| Crystal | Symmetry | Theory | G [GPa] |
|---|---|---|---|
| rhombohedral Bi₄RhPd₂Ga intermetallic | R3̄m | ML-r2SCAN | 21 |
| tetragonal Sc₁₂Ti₁₄Nb₁₅Ni₄ intermetallic | P4̄2m | ML-r2SCAN | 31 |